Machine-learning estimates for known or invented materials.

Formula & Space group & Method & Estimated band gap [eV] \\
\hline
HgAu$_{2}$GeSe$_{3}$O & Cm & ML-HSE06+D3 & 0.67 \\